Surrogate-model predictions

Task: estimate the surrogate r²SCAN result for vacancy-mediated Mn diffusion on the Hf sublattice in monoclinic hafnium dioxide (singly negative).
Answer: migration barrier 2.95 eV

Task: estimate the ML-estimated r²SCAN result for vacancy-mediated Zn diffusion on the Zr sublattice in rock-salt zirconium mononitride.
Answer: migration barrier 3.42 eV

Task: estimate the ML-r²SCAN result for vacancy-mediated Cl diffusion on the Ni sublattice in orthorhombic nickel monosilicide.
Answer: migration barrier 2.25 eV

Q: What does ML-predicted r²SCAN give for migration of the Sb interstitial in tetragonal zirconium oxide (singly negative)?
A: The migration barrier is 0.9 eV.

Q: What does ML-estimated r²SCAN give for Br migration by the interstitial mechanism in BAs [F-43m] (zinc-blende, charge +1)?
A: The migration barrier is 1.78 eV.

Task: estimate the surrogate HSE06 result for migration of the Au interstitial in cadmium telluride (singly positive).
Answer: migration barrier 0.47 eV

Q: What does surrogate HSE06 give for N migration by the vacancy mechanism in GeO2 [P42/mnm] (rutile, on O's site, paired with a vacancy of O, charge -1)?
A: The migration barrier is 3.83 eV.

Task: estimate the ML-estimated r²SCAN result for Cr migration by the interstitial mechanism in In2O3 [Ia-3] (bixbyite, charge +1).
Answer: migration barrier 0.95 eV

Task: estimate the ML-predicted r²SCAN result for migration of the Ta interstitial in zircon-type hafnium orthosilicate (triply positive).
Answer: migration barrier 0.63 eV

Q: What does ML-estimated r²SCAN give for migration of the In interstitial in zinc(II) oxide (singly positive)?
A: The migration barrier is 0.78 eV.

Task: estimate the estimated r²SCAN result for Mg migration by the interstitial mechanism in Y2O3 [Ia-3] (bixbyite, charge 0).
Answer: migration barrier 1.04 eV

Q: What does estimated HSE06 give for vacancy-mediated Se diffusion on the O sublattice in rhombohedral lithium tantalate (doubly positive)?
A: The migration barrier is 2.39 eV.

Task: estimate the estimated r²SCAN result for B migration by the interstitial mechanism in Sc2O3 [Ia-3] (bixbyite, charge -1).
Answer: migration barrier 1.96 eV

Task: estimate the surrogate HSE06 result for vacancy-mediated Sr diffusion on the Al sublattice in aluminum nitride (net charge -4).
Answer: migration barrier 2.88 eV

Q: What does ML-r²SCAN give for vacancy-mediated I diffusion on the Si sublattice in 4H-silicon carbide (singly positive)?
A: The migration barrier is 5.47 eV.

Task: estimate the ML-predicted r²SCAN result for Bi migration by the interstitial mechanism in Si2N2O [Cmc21] (orthorhombic, charge -1).
Answer: migration barrier 0.9 eV